{"formula": "PdSi deposited on GaP (110)", "xc": "ML-r²SCAN", "interface energy [J/m²]": 0.91}
{"formula": "ZrSi deposited on AlN (10-10)", "xc": "ML-r²SCAN", "interface energy [J/m²]": 2.26}
{"formula": "TaPd2 deposited on InGaAs2 (001)", "xc": "ML-r²SCAN", "interface energy [J/m²]": 0.67}
{"formula": "YPt3 on GaN(0001)", "xc": "ML-r²SCAN", "interface energy [J/m²]": 1.03}
{"formula": "PtSn4 on AlN(10-10)", "xc": "ML-r²SCAN", "interface energy [J/m²]": 1.96}
{"formula": "AuZn deposited on AlAs (110)", "xc": "ML-r²SCAN", "interface energy [J/m²]": 0.76}
{"formula": "TaRu deposited on α-Ga2O3 (0001)", "xc": "ML-r²SCAN", "interface energy [J/m²]": -0.45}
{"formula": "NbNi3 deposited on Ga2AsP (110)", "xc": "ML-r²SCAN", "interface energy [J/m²]": 0.85}
{"formula": "α-FeSi2 deposited on 3C-SiC (001)", "xc": "ML-r²SCAN", "interface energy [J/m²]": 2.02}
{"formula": "Sn on c-BN(001)", "xc": "ML-r²SCAN", "interface energy [J/m²]": 4.62}
{"formula": "La on AlN(0001)", "xc": "ML-r²SCAN", "interface energy [J/m²]": 0.95}
{"formula": "AuCu3 on 3C-SiC(110)", "xc": "ML-r²SCAN", "interface energy [J/m²]": 2.19}
{"formula": "Ni3Si on GaP(110)", "xc": "ML-r²SCAN", "interface energy [J/m²]": 1.09}
{"formula": "ZrCo2 deposited on Si (001), with O segregation", "xc": "ML-r²SCAN", "interface energy [J/m²]": -0.71}
{"formula": "HfGa2 on F-terminated diamond(001)", "xc": "ML-r²SCAN", "interface energy [J/m²]": -2.43}
{"formula": "ErPt2 deposited on BAs (110)", "xc": "ML-r²SCAN", "interface energy [J/m²]": 0.88}
{"formula": "CuAl on In2AsP(110)", "xc": "ML-r²SCAN", "interface energy [J/m²]": 0.95}
{"formula": "Ni3Ge deposited on GaAs (110)", "xc": "ML-r²SCAN", "interface energy [J/m²]": 1.06}
{"formula": "Fe3Si deposited on Si (110), with S segregation", "xc": "ML-r²SCAN", "interface energy [J/m²]": 1.77}
{"formula": "IrSi on GaAs(110)", "xc": "ML-r²SCAN", "interface energy [J/m²]": 1.35}
{"formula": "ScCu2Ga deposited on AlGaSb2 (110)", "xc": "ML-r²SCAN", "interface energy [J/m²]": 0.28}
{"formula": "PtGa2 deposited on InGaAs2 (001)", "xc": "ML-r²SCAN", "interface energy [J/m²]": 0.85}
{"formula": "ScNiGa2 on Ga2AsSb(110)", "xc": "ML-r²SCAN", "interface energy [J/m²]": 0.63}
{"formula": "Au2Pb deposited on InGaP2 (110)", "xc": "ML-r²SCAN", "interface energy [J/m²]": 0.42}